body-centered cubic Nb, dilute-limit Hf incorporation
functional: ML-r²SCAN
solution enthalpy referenced to the pure solute element: 0.28 eV

Y3Ti3Re3Ge10 (space group P-43m), (221) surface
functional: ML-r²SCAN
electron work function: 4.01 eV

ZrBa2 (space group P4/mmm), (001) surface
functional: ML-r²SCAN
γ_surf: 0.27 J/m²

ordered BaMg0.25Zn0.75SiO4 (space group P4mm, #99)
functional: ML-PBE0
static εr: 9.9

Ge/Si1−xGex (x = 0.1875) heterojunction, (001) orientation, at the in-plane lattice constant of Si
functional: ML-HSE06 + SOC
remark: this method failed a lab check
CBO (Si0.8125Ge0.1875 relative to Ge): -0.34 eV

(100) Cr3As surface (space group Pm-3n, #223)
functional: ML-r²SCAN
ΔE_N* (r2SCAN): -1.57 eV

(001) LaBiOS2 surface (space group P4/nmm, #129)
functional: ML-r²SCAN
ionisation energy: 5.30 eV

CaMgBe4As4 (space group I-4m2, #119)
functional: ML-HSE
predicted E_gap: 1.09 eV

Al7Ag2 (space group P-3m1)
functional: ML-r²SCAN
formation energy per atom: 0.02 eV/atom

Ga3Re2OCl10 (space group I4/mmm, #139)
functional: ML-r2SCAN+rVV10
effective mass of holes: 6.1 m0

AuSn on GaN(0001)
functional: ML-r2SCAN with HSE06 band edges
remark: this method failed a lab check
φBn: 0.96 eV

Ni3Sb on top of AlN(000-1)
functional: ML-r²SCAN
specific interface energy γi: 1.99 J/m²

NaMg4P3 (space group R-3m, #166)
functional: ML-r²SCAN
effective mass of holes: 0.92 m0

(110) MgSO4 surface (space group Cmcm, #63), from the bulk band edges
functional: ML-HSE
ionisation energy: 10.23 eV

MnVP2O7 (space group C2, #5), vanadium antisite on the P site
functional: ML-r2SCAN with HSE06 band edges
remark: further charges may be stable
charge-state transition level (0/+) referenced to the VBM: 0.82 eV

Na3ThK2Se6 (space group C2/m, #12)
functional: ML-HSE
predicted E_gap: 1.75 eV

monolayer MoSi2N4 on AuIn2(111)
functional: ML-r2SCAN+rVV10 with HSE06 band edges
remark: this method failed a lab check
φBn: 0.26 eV

amorphous Si71B26Hf3
functional: ML-r²SCAN
remark: a learned potential made the glass
formation energy relative to the pure elements: 0.24 eV/atom

Sn (space group I4_1/amd, #141), dilute-limit Mg incorporation
functional: ML-r²SCAN
solution enthalpy referenced to the pure solute element: 0.01 eV

Li5NiO4 (space group Pmmn, #59)
functional: ML-r2SCAN+U
formation energy per atom: -1.79 eV/atom

ZrTi4Co (space group C2/m, #12)
functional: ML-r²SCAN
formation energy per atom: -0.06 eV/atom

amorphous Mg48Si36Al16 oxide
functional: an ML model of a learned potential
volumetric mass density: 2.70 g/cm3

YGa2 on N-terminated diamond(001)
functional: ML-r2SCAN with HSE06 band edges
remark: this method failed a lab check
φBn: 3.42 eV

CdTe/CdSe1−xTex (x = 0.625) heterojunction, (001) orientation, at the in-plane lattice constant of InP
functional: ML-HSE06 + SOC
remark: this method failed a lab check
VBO (CdTe relative to CdSe0.375Te0.625): 0.29 eV

Cs2AgNbTe4 (space group Fddd, #70)
functional: ML-r2SCAN+rVV10
formation energy per atom: -0.81 eV/atom

SrLa3Pd8 (space group R3m, #160)
functional: ML-r²SCAN
predicted E_gap: 0.00 eV

ZrAgZn2 (space group Fm-3m)
functional: ML-r2SCAN, quasi-harmonic to first order
mean linear thermal expansion coefficient at 300 K from r2SCAN: 15.2 ×10⁻⁶ K⁻¹

Fd-3m PrMg2(100) on P21/c LaVO4(011)
functional: ML-r2SCAN+rVV10 with HSE06 band edges
remark: this method failed a lab check; 4f levels left out
φBn: 0.53 eV

AlY/a-HfO2 stack
functional: ML-r²SCAN
remark: a learned potential made the glass
rigid work of separation: 3.04 J/m²

Rb2Li14Pb3O14 (space group Immm), Ba on Rb's site, in the growth that favours it most
functional: ML-r2SCAN with HSE06 band edges
remark: further charges may be stable
defect formation enthalpy with the Fermi energy at midgap: 0.03 eV

Ra2BiNbO6 (space group R-3, #148)
functional: ML-GGA-PBEsol
incompressibility: 124 GPa

β-Al0.5In0.5GaO3/β-AlIn0.5Ga0.5O3 on β-Al1.25In0.25Ga0.5O3(001)
functional: an ML model of a dielectric-dependent hybrid + SOC
remark: this method failed a lab check
VBO (β-Al0.5In0.5GaO3 relative to β-AlIn0.5Ga0.5O3): 0.20 eV